# Approximate values from a learned model for possibly hypothetical materials (not simulated directly)

amorphous Ge24Se51In25 was studied in ML-r2SCAN+rVV10 (remark: a learned potential made the glass), where its mass density equals 5.3 g/cm3. Within an ML model of the study of adsorption in HSE06+D4 (starting from r2SCAN's structures), the (110) surface of AgBS2 in I-42d is found to have a CO adsorption energy (HSE06+D4) of -0.6 eV. the Zn0.75Mg0.25Se/AlAs0.6875P0.3125 interface, strained to AlAs (001) was studied in ML-HSE06 + spin-orbit coupling (remark: this method failed a lab check), where its conduction band offset ΔE_c (positive if lower in Zn0.75Mg0.25Se) equals 0.0 eV. Within ML-r2SCAN meta-GGA, a crystalline Pd3Zr electrode on a-Al2O3, with 7 O/nm² at the interface (remark: a learned potential made the glass) is found to have an unrelaxed work of separation of 3.5 J/m². Within ML-r2SCAN meta-GGA, the (10-11) surface of LiHfGeTaO6 in R3m is found to have a specific surface energy of 0.8 J/m². Within ML-r2SCAN meta-GGA, ScCrAl5 in P4/mmm is found to have a bulk elastic modulus of 89 GPa. Within ML-r2SCAN+rVV10, CuZn(110) on a Ni2B(101) substrate (remark: this method failed a lab check) is found to have an ideal work of separation (W_sep) of 3.6 J/m². Within ML-r2SCAN+rVV10, a-Ga0.57Zn0.43O1.285 (remark: a learned potential made the glass) is found to have a mass density of 5.3 g/cm3. Within ML-r2SCAN meta-GGA, the Mn3Ga3Pd8Rh6 (110) surface in I4/m is found to have a specific surface energy of 1.9 J/m². BaSiCO6 in P312 was studied in ML-r2SCAN meta-GGA, where its static dielectric constant κ equals 10. Within an ML model of a dielectric-dependent hybrid + spin-orbit coupling, the LaGa0.75Sc0.25O3/K0.5Ag0.5TaO3 interface, strained to Ba0.5Pb0.5SnO3 (001) (remark: this method failed a lab check) is found to have a valence band offset ΔE_v (positive if lower in K0.5Ag0.5TaO3) of -0.2 eV. Within ML-r2SCAN+rVV10, a-Si0.38P0.35Sn0.27O2.175 (remark: a learned potential made the glass) is found to have a ΔE_form of -2.4 eV per atom. Within ML-r2SCAN meta-GGA, Hf7Ga14Ge7C in C2 is found to have an electrical resistivity at 300 K of 36 uOhm cm. Ba6ThSn4O16 in Pbam was studied in ML-r2SCAN meta-GGA, where its mean κ_lat at 300 K with no phonon–isotope scattering (r2SCAN phonon BTE) equals 2.7 W m⁻¹ K⁻¹. amorphous Ge0.5Ti0.5O1.71N0.19 on 4H-SiC was studied in ML-r2SCAN with hybrid band edges (remark: a learned potential made the glass; this method failed a lab check), where its electron tunneling barrier equals 0.1 eV. Rb2CoCl4F2 in P1 was studied in ML-r2SCAN+U+rVV10, where its electron effective mass m* equals 10 m_0. Within ML-r2SCAN meta-GGA, the ScTi2Pt3 (120) surface in P4/n is found to have a WF of 3.9 eV. the Nd2RhIr (114) surface in P4/mmm was studied in ML-r2SCAN meta-GGA, where its WF equals 3.0 eV. Within ML-r2SCAN meta-GGA, neutral Vac_C in Ti5TaC6 in C2/m (C-rich conditions) is found to have a ΔE_f of 0.7 eV. Within ML-r2SCAN+rVV10, the (110) surface of V4RuRh3O16 in Cmcm is found to have a WF of 6.3 eV. a-Sr0.36Zr0.3B0.23Si0.11O1.525 was studied in ML-r2SCAN+rVV10 (remark: a learned potential made the glass), where its modulus of elasticity in tension equals 70 GPa. the CaBi2ZrS6 (10-1) surface in P2_1/c was studied in ML-r2SCAN meta-GGA, where its specific surface energy equals 0.4 J/m². bilayer Nb3RhSe8 was studied in ML-r2SCAN+rVV10 (remark: this method failed a lab check), where its interfacial work of separation equals 0.36 J/m². Nb2AlC on Ge(001) was studied in ML-r2SCAN meta-GGA, where its interfacial energy equals 0.6 J/m².